Values estimated by a neural network for materials that may not exist (not simulated directly):

Compound & Space group & Method & Worst-axis resistivity scaling figure of merit ρ_0 × λ [×10⁻¹⁶ Ω m²] \\
\hline
monoclinic Pr6 Sn1 Sr2 Te3 & C2/m, monoclinic & ML-r2SCAN+rVV10 & 48.5 \\
monoclinic B1 Rh2 & P2_1/c, monoclinic & ML-r²SCAN & 15.0 \\